an ML model of a dielectric-dependent hybrid + SOC predicts that β-Al0.75Ga1.25O3/β-AlGaO3 on β-Ga2O3(010) (remark: this method failed a lab check) has a conduction band offset of β-AlGaO3 with respect to β-Al0.75Ga1.25O3 of 0.31 eV.
ML-r2SCAN+U predicts that ScV2WO9 [R3m] has a bulk modulus K of 97 GPa.
ML-r2SCAN+rVV10 predicts that R32 Ni3S2(10-11) on Fd-3m ZnGa2O4(100), fit 2 (remark: this method failed a lab check) has an interfacial work of separation of 1.31 J m⁻².
ML-DFT (PBEsol) predicts that UMn2AlAsS4 [Cc] has an estimated Eg of 0.00 eV.
ML-DFT (r2SCAN) gives Mg2PtSn [P63/mmc] a resistivity ρ at 300 K of 16.3 μΩ·cm.
ML-r2SCAN+rVV10 gives Cu4SnTe4 [P-3m1] a plasma frequency of 2.78 eV.
an ML model of a dielectric-dependent hybrid + SOC predicts that the SrGeO3/Ba0.5Pb0.5SnO3 heterojunction on a (001) SrTiO3 substrate (remark: this method failed a lab check) has a valence band offset of SrGeO3 with respect to Ba0.5Pb0.5SnO3 of -0.13 eV.
ML-rev-vdW-DF2 gives CaHfMgCO6 [R-3c] an estimated Eg of 4.36 eV.
an ML model of the study of a defect (r2SCAN, against HSE06's band edges) gives Ga_{Si} in RuSi [P213] (remark: further charges may be stable) a formation energy of the defect with the Fermi level at mid-gap, under growth conditions that favour it of 0.32 eV.
ML-DFT (r2SCAN) predicts that PaBe13NbInN2 [P1] has a resistivity ρ at 300 K of 34.0 μΩ·cm.
ML-r2SCAN with HSE06's shift predicts that Hf19.8Y10.8Al5.4O64 glass (remark: a learned potential made the glass; this method failed a lab check) has an estimated Tauc optical gap of 5.57 eV.
ML-hybrid DFT (HSE06) gives a (114) slab of NdY2O4Cl [P4/mmm] (from the bulk band edges) (remark: 4f levels left out) an IP of 6.19 eV.
ML-r2SCAN+rVV10 gives Pt2Cl3F5 [P2/c] an estimated Eg of 1.52 eV.
ML-r2SCAN+rVV10 predicts that Cd5H4N2O5S [P21/c] has an effective mass (holes) of 2.57 mₑ.
an ML model of a dielectric-dependent hybrid + SOC predicts that the Ba0.5Sr0.5ZrO3/La0.5Y0.5LuO3 heterojunction on a (001) K0.5Ag0.5Ta0.25Nb0.75O3 substrate (remark: this method failed a lab check) has a conduction band offset of La0.5Y0.5LuO3 with respect to Ba0.5Sr0.5ZrO3 of 2.00 eV.
ML-r2SCAN+U predicts that Na9Nd7CoO17 [Pbam] has an electron band mass of 18.3 mₑ.
ML-r2SCANh predicts that AcGaO3 [Pnma] (remark: without LO-TO splitting) has an ω_max(Γ) of 702 cm⁻¹.
ML-DFT (r2SCAN) gives a (101) slab of KAg7Cr8Hf8S32 [Fmm2] a surface formation energy of 0.64 J m⁻².
ML-DFT (r2SCAN) gives a (001) slab of Mg2PdZn [P4/mmm] a r²SCAN adsorption energy of OH of -1.61 eV.
ML-hybrid DFT (HSE06) predicts that Ta17.8Si8.7Sc4.7O68.8 glass (remark: a learned potential made the glass) has an estimated electronic gap counting tail states of 4.89 eV.
ML-DFT (r2SCAN) gives a (201) slab of Th2Cu2Ge [P4/mbm] a surface formation energy of 1.19 J m⁻².
ML-DFT (r2SCAN) predicts that Lu7UCo4 [R3m] has a bulk modulus K of 65 GPa.
ML-r2SCAN+U gives Ni3O2(BO3) [Pbam] a plasma frequency of 1.34 eV.
ML-DFT (r2SCAN) gives Mn2Ir3Cr [P4/mmm] a plasma frequency of 4.33 eV.
ML-DFT (r2SCAN) gives Cs2Li6Sb2Te [R-3m] an ε∞ of 5.58.
an ML model of a learned potential predicts that gallium-germanium-arsenic-tellurium-selenium glass (5 at.% Ga, 32 at.% Ge, 16 at.% As, 9 at.% Te and 38 at.% Se) has a mass density of 4.70 g/cm³.
ML-HSE06 + SOC predicts that In0.875Al0.125As/AlAs0.125Sb0.875 on GaSb(001) (remark: this method failed a lab check) has a conduction band offset of AlAs0.125Sb0.875 with respect to In0.875Al0.125As of 1.21 eV.
ML-DFT (r2SCAN) predicts that K4Sn5As2O16 [C2] has a static εr of 9.5.
ML-r2SCAN+rVV10 predicts that Ta/Si-doped TiO2 glass (17 cation % Ta and 3 cation % Si) (remark: a learned potential made the glass) has an energy of formation from the elements of -3.23 eV atom⁻¹.
ML-r2SCAN with HSE06 band edges predicts that Rh_{La} in La2Cu2O2TeS [P4mm] (defect formation energy minimized over growth conditions) (remark: further charges may be stable) has a formation energy with the Fermi level at midgap of 1.79 eV.
ML-r2SCAN+rVV10 with HSE06 band edges gives 1L GaS/Cu(110) (remark: this method failed a lab check) an n-type Schottky barrier height of 0.51 eV.
ML-DFT (r2SCAN) predicts that Eu3SrBr4F4 [P4mm] has an electron band mass of 0.53 mₑ.